- Fe3Ge2O8 (P21/c), O vacancy: ML-DFT-HSE06 (remark: further charges may be stable) trap level Et − Ev (0/-) 1.89 eV
- Cs3VSe4 (Pnma), missing Cs atom: ML-r²SCAN+rVV10 with HSE06 band edges (remark: further charges may be stable) trap level Et − Ev (0/-) 0.64 eV
- Te (tellurium) (P3121), substitutional Sb impurity: ML-r²SCAN+rVV10 with HSE06 band edges (remark: further charges may be stable) trap level Et − Ev (0/-) 0.00 eV
- IrPTe (Pbca), S at the P position: ML-DFT-HSE06 (remark: further charges may be stable) trap level Et − Ev (0/-) 1.53 eV